melt-quenched amorphous (ZnO)0.779(GeO2)0.123(WO3)0.072(B2O3)0.026; ML-r2SCAN+rVV10 (remark: a learned potential made the glass); density 5.50 g/cm³
melt-quenched amorphous (BaO)0.684(Ta2O5)0.316; ML-r2SCAN+rVV10 (remark: a learned potential made the glass); density 6.50 g/cm³
melt-quenched amorphous Sb24Te29Se20S27 (at.%); ML-r2SCAN+rVV10 (remark: a learned potential made the glass); density 4.89 g/cm³
melt-quenched amorphous Al0.69Ca0.19B0.12O0.58N0.55; ML-r2SCAN+rVV10 (remark: a learned potential made the glass); density 2.90 g/cm³
amorphous Sb70B30 oxynitride with 19% N; ML-r2SCAN+rVV10 (remark: a learned potential made the glass); density 5.15 g/cm³
melt-quenched amorphous (La2O3)0.905(TiO2)0.095; ML-r2SCAN+rVV10 (remark: a learned potential made the glass); density 6.14 g/cm³
amorphous Si74Zr20Al6 oxide; ML-r2SCAN+rVV10 (remark: a learned potential made the glass); density 2.78 g/cm³
amorphous Ga59Te41; ML-r2SCAN+rVV10 (remark: a learned potential made the glass); density 5.45 g/cm³
amorphous As23S52Te25; ML-r2SCAN+rVV10 (remark: a learned potential made the glass); density 3.80 g/cm³
melt-quenched amorphous (HfO2)0.842(SiO2)0.105(Y2O3)0.053; ML-r2SCAN+rVV10 (remark: a learned potential made the glass); density 8.41 g/cm³
amorphous Ni41Ta36Ti23 oxide; ML-r2SCAN+rVV10 (remark: a learned potential made the glass); density 6.42 g/cm³
melt-quenched amorphous (Al2O3)0.449(ZrO2)0.551; ML-r2SCAN+rVV10 (remark: a learned potential made the glass); density 4.21 g/cm³
melt-quenched amorphous (ZrO2)0.701(Sc2O3)0.299; ML-r2SCAN+rVV10 (remark: a learned potential made the glass); density 4.84 g/cm³
amorphous Sn55Ga33Ni12 oxide; ML-r2SCAN+rVV10 (remark: a learned potential made the glass); density 6.19 g/cm³
melt-quenched amorphous (Al2O3)0.425(Lu2O3)0.257(TiO2)0.23(Ta2O5)0.088; ML-r2SCAN+rVV10 (remark: a learned potential made the glass); density 5.91 g/cm³
melt-quenched amorphous Si12Te25Se63 (at.%); ML-r2SCAN+rVV10 (remark: a learned potential made the glass); density 4.40 g/cm³
melt-quenched amorphous (ZnO)0.69(GeO2)0.18(WO3)0.13; ML-r2SCAN+rVV10 (remark: a learned potential made the glass); density 5.66 g/cm³
melt-quenched amorphous Ag9Ge17Sb16S58 (at.%); ML-r2SCAN+rVV10 (remark: a learned potential made the glass); density 3.89 g/cm³
melt-quenched amorphous (ZrO2)0.681(TiO2)0.255(Al2O3)0.064; ML-r2SCAN+rVV10 (remark: a learned potential made the glass); density 4.94 g/cm³
a-Mo61Cu39 (at.%); ML-DFT (r2SCAN) (remark: a learned potential made the glass); density 9.68 g/cm³
melt-quenched amorphous (ZrO2)0.74(SrO)0.26; ML-r2SCAN+rVV10 (remark: a learned potential made the glass); density 5.12 g/cm³
melt-quenched amorphous Hf0.67La0.33O0.48N0.9; ML-r2SCAN+rVV10 (remark: a learned potential made the glass); density 8.60 g/cm³
amorphous Pb48Ba39Bi13 oxide; ML-r2SCAN+rVV10 (remark: a learned potential made the glass); density 7.04 g/cm³
melt-quenched amorphous (Ta2O5)0.272(La2O3)0.272(MgO)0.4(Nb2O5)0.056; ML-r2SCAN+rVV10 (remark: a learned potential made the glass); density 6.47 g/cm³
amorphous As7Si69Se24; ML-r2SCAN+rVV10 (remark: a learned potential made the glass); density 3.24 g/cm³
melt-quenched amorphous (WO3)0.76(SiO2)0.24; ML-r2SCAN+rVV10 (remark: a learned potential made the glass); density 4.74 g/cm³
a-Fe85B13C2 (at.%); ML-DFT (r2SCAN) (remark: a learned potential made the glass); density 7.44 g/cm³
amorphous Mg20Si28Se52; ML-r2SCAN+rVV10 (remark: a learned potential made the glass); density 3.41 g/cm³
amorphous Co74Sc18B8; ML-DFT (r2SCAN) (remark: a learned potential made the glass); density 7.07 g/cm³
melt-quenched amorphous Se85S15 (at.%); ML-r2SCAN+rVV10 (remark: a learned potential made the glass); density 3.87 g/cm³
melt-quenched amorphous Hf0.6La0.31Si0.09O1.63N0.14; ML-r2SCAN+rVV10 (remark: a learned potential made the glass); density 7.84 g/cm³
a-Ta0.79Al0.12Bi0.09O2.122N0.112; ML-r2SCAN+rVV10 (remark: a learned potential made the glass); density 7.44 g/cm³